Crystal & Space group & System & Theory & Remark & Result \\
\hline
Sr5P2SSe & P1, #1 & - & ML-r2SCAN+rVV10 & - & predicted band gap 1.60 eV \\
NiAl(110) on TiSi2(111) (C54 structure) & - & - & ML-r2SCAN+rVV10 & this method failed a lab check & work of separation 2.50 J/m² \\
Hf2C & P-3m1 & (0001) surface & ML-r2SCAN+rVV10 & - & work function 4.69 eV \\
TaSe2/1L-TiS3 junction & - & - & ML-r2SCAN+rVV10 with HSE06 band edges & this method failed a lab check & electron barrier 0.79 eV \\
Ni (111)/M′-fergusonite-type YTaO4 (010) interface & - & - & ML-r2SCAN+rVV10 with HSE06 band edges & - & electron barrier 1.24 eV \\
Fm-3m Pd(100) on P-1 HfZrO4(001) [baddeleyite (001)] & - & - & ML-r2SCAN+rVV10 with HSE06 band edges & this method failed a lab check & electron barrier 2.01 eV \\
Rb4IrO5 & I4, #79 & neutral oxygen vacancy, O-rich chemical potentials & ML-r²SCAN & - & formation energy 1.53 eV \\
K2BiF5 & Pnma & - & ML-HSE & - & predicted band gap 6.19 eV \\
β-LaS2 & - & chromium at the sulfur position & ML-HSE & further charges may be stable & transition level above valence band (0/-1) 1.12 eV \\
I in the Mo matrix (T = 700 K) & - & - & ML-r²SCAN & - & free energy of segregation to grain boundaries -1.72 eV \\
NaGa2ZrTa3O13 & P21 & interstitial H & an ML model of the study of a defect (r2SCAN, against HSE06's band edges) & further charges may be stable & defect's formation energy in mid-gap, under the growth that favours it -0.06 eV \\
Na3Sr3GaAs4 (10-10) surface & P6_3mc, #186 & - & ML-r2SCAN+rVV10 & - & ionization energy 2.65 eV \\
Cu4Si2GeSe2S6 & P-1 & N on S's site & ML-r2SCAN with HSE06 band edges & further charges may be stable & transition level above valence band (0/-1) 0.37 eV \\
Sn2Sb2O5 & P4bm, #100 & - & ML-r2SCAN+rVV10 & without LO-TO splitting & highest zone-center phonon 679 cm⁻¹ \\
amorphous Mo46Al33Ta14Si7 oxynitride with 21% N & - & - & ML-r2SCAN with HSE06's shift & a learned potential made the glass; this method failed a lab check & predicted Tauc gap 3.55 eV \\
Cd (0001)/wolframite-type InTaO4 (−111) interface & - & - & ML-r2SCAN+rVV10 with HSE06 band edges & - & electron barrier 1.79 eV \\
Sc5Mg2Ni2Pd & P4/mbm, #127 & - & ML-r²SCAN & - & shear modulus 26.1 GPa \\
ZnNiMnO4 (111) surface & P4_122, #91 & from the bulk band edges & ML-HSE & - & ionization energy 6.55 eV \\
Sr3Pd & Pnma, #62 & - & ML-r²SCAN & - & predicted band gap 0.00 eV \\
Ca4Mn3Ni12SbP6O48 & C2/c, #15 & - & ML-HSE & - & predicted band gap 1.37 eV \\
glassy AgSeS (atomic ratio Ag:Se:S = 19:78:3) & - & - & ML-r2SCAN+rVV10 & a learned potential made the glass & formation energy 0.07 eV/atom \\
Sr3Mo2O9 & C2/c & O vacancy, in the growth that favours it most & ML-r2SCAN with HSE06 band edges & further charges may be stable & formation energy with Fermi level in mid gap -1.71 eV \\
BL YGaI & - & - & ML-r2SCAN+rVV10 & this method failed a lab check & work of separation 0.236 J/m² \\
film of TiCu on H-terminated diamond (111) & - & - & ML-r2SCAN with HSE06 band edges & this method failed a lab check & electron barrier 4.62 eV \\
Ba3Ti4Nb4O21 & C2/c, #15 & - & ML-r²SCAN & - & electron effective mass 1.36 electron masses \\
glassy Al–Ca–Zr–O (26.5 at.% Al, 7.2 at.% Ca, 6.4 at.% Zr and 59.8 at.% O) & - & - & ML-r2SCAN with HSE06's shift & a learned potential made the glass; this method failed a lab check & predicted Tauc gap 5.67 eV \\
Rb2Sr4Sc3H6 (010) surface & Amm2, #38 & - & ML-r2SCAN+rVV10 & - & surface energy 0.29 J/m² \\
Ca7In2O10 & P-1, #2 & - & ML-r²SCAN & - & shear modulus 68 GPa \\
PbGa2O4 & Ama2, #40 & oxygen self-interstitial, in the growth environment that most promotes this defect & ML-r2SCAN with HSE06 band edges & further charges may be stable & formation energy with Fermi level in mid gap 1.83 eV \\
Ga & P6_3/mmc, #194 & dilute Pd dopant & ML-r²SCAN & - & heat of solution from its element -0.81 eV \\
ScNiSb (110) deposited on hexagonal CdS (10-10) & - & - & ML-r2SCAN+rVV10 with HSE06 band edges & - & valence offset (film less substrate) 2.03 eV \\
Pd3Sr/a-ZrO2 gate stack & - & - & ML-r²SCAN & a learned potential made the glass & unrelaxed work of separation 1.99 J/m² \\